Estimates for ideal, clean interfaces

Compound & Method & Remark & Result \\
\hline
Pbam Ti9Se2(010) on Pm-3m PdCu3(110) & surrogate r²SCAN+rVV10 & - & separation work 2.72 J m-2 \\
hexagonal Ru(0001) with a rock-salt TbAs(100) overlayer & surrogate r²SCAN+rVV10 & - & separation work 2.76 J m-2 \\
tetragonal Ni$_{3}$P(110) with a tetragonal MnAl(001) overlayer & surrogate r²SCAN+rVV10 & - & separation work 3.38 J m-2 \\
P63/mmc Re(0001) on P63/mmc Zr3Al3C5(0001) & surrogate r²SCAN+rVV10 & - & separation work 3.47 J m-2 \\
cubic CsPbCl$_{3}$(100) with a cubic YZn(100) overlayer & surrogate r²SCAN+rVV10 & this method failed a lab check: work of separation & separation work 1.73 J m-2 \\
orthorhombic CrB(021) with a tetragonal ZrH$_{2}$(101) overlayer & surrogate r²SCAN+rVV10 & - & separation work 4.09 J m-2 \\
cubic CdSe(110) with a fcc Pt(111) overlayer & surrogate r²SCAN+rVV10 & this method failed a lab check: work of separation & separation work 1.73 J m-2 \\
tetragonal KGa$_{3}$(112) with a L12 HfIr$_{3}$(100) overlayer & surrogate r²SCAN+rVV10 & this method failed a lab check: work of separation & separation work 3.7 J m-2 \\
Pm-3n Nb3Sn(100) on Fm-3m La(111) & surrogate r²SCAN+rVV10 & - & separation work 2.7 J m-2 \\
cubic BaZrO$_{3}$(110) with a tetragonal HgI$_{2}$(001) overlayer & surrogate r²SCAN+rVV10 & - & separation work 0.34 J m-2 \\
V(110) bonded to α-cristobalite-type SiO$_{2}$(001) & surrogate r²SCAN+rVV10 & this method failed a lab check: a work of adhesion's change between two substrates & ideal work of separation (W$_{sep}$) 3.17 J m-2 \\
hexagonal GaN(10$\bar{1}$0) with a cubic TaC(100) overlayer & surrogate r²SCAN+rVV10 & this method failed a lab check: work of separation & separation work 1.8 J m-2 \\
Pm-3m NdZn(110) on P-6m2 MoC(10-10) & surrogate r²SCAN+rVV10 & - & separation work 3.47 J m-2 \\
orthorhombic TiGe$_{2}$(111) with a cubic TaN(100) overlayer & surrogate r²SCAN+rVV10 & - & separation work 2.1 J m-2 \\
pyrite-type RuTe$_{2}$(110) with an orthorhombic Ca$_{3}$SiO(001) overlayer & surrogate r²SCAN+rVV10 & - & separation work 1.65 J m-2 \\
half-Heusler LiAlSi(100) with a hexagonal InGaO$_{3}$(11$\bar{2}$0) overlayer & surrogate r²SCAN+rVV10 & - & separation work 2.9 J m-2 \\